# Learned estimates of DFT results for possibly hypothetical materials

Nb₂NiRuSn₂ [I-42d], Mn_Sn defect | ML-r2SCAN with HSE06 band edges (remark: further charges may be stable) | (0/−) CTL below the CBM: 0.32 eV
Li₃Ca₂NpO₆ [C2/m] | ML-r2SCAN shifted to the HSE06 gap | static index of refraction (electronic only): 1.86
NaTmS₂(10-14) (R-3m) with a BaAl₂O₄(0001) (P6₃22) overlayer | ML-r2SCAN+rVV10 | minimum distance across the interface d_min: 2.22 angstrom
AlNb₇V₇AsO₃₂ [P1] | ML-r2SCAN+U | vib. free energy (600 K): -28 meV per atom
Bi6PuO12 [R-3] | ML-r²SCAN | predicted direct band gap: 1.46 eV
(N₂H₆)(C₂O₂N₈) [P-1] | ML-r2SCAN+rVV10 | elastic modulus c11: 45 GPa
GaGeAsS [P-6m2] | ML-r2SCAN+rVV10 | predicted direct band gap: 1.13 eV
KBa₂Sr₂Ca₂H₅S₄ [Ccce] | ML-r²SCAN | predicted direct band gap: 2.84 eV
ordered Sn₀.₅Ge₀.₅Se₀.₁₂₅Te₀.₈₇₅ [Pm] | ML-HSE06 | predicted band gap including spin-orbit coupling: 0.26 eV
Sc₂CoIn₃ [P6₃/mmc] | ML-r²SCAN | vib. free energy (200 K): -1.0 meV per atom
Cs5BiNbO3 [Cmc21] | ML-r2SCAN+rVV10 | elastic modulus c44: 3.6 GPa
Rb₂ScBr₅ [P4/mmm] | ML-r2SCAN with spin–orbit coupling | spin splitting ΔCB: 0.0 meV
BaLa₄Nb₄Cu₃O₂₀ [P-31c], at 300 kelvin | ML-r²SCAN | phonon thermal conductivity for a grain size of 100 nm: 1.80 W/m-K
SiO₂(01-11) (P3₂21) with an InGaP₂(001) (P-4m2) [zincblende (100)] overlayer, lattice match 3 | ML-r2SCAN+rVV10 | minimum distance across the interface d_min: 1.83 angstrom
SrLaCu₄ [Pmmm] | ML-r²SCAN | elastic modulus c44: 18.5 GPa
NiMnWO₆ [P-3m1] | ML-r2SCAN+U shifted to the HSE06 gap | refractive index n (λ = 589 nm): 2.62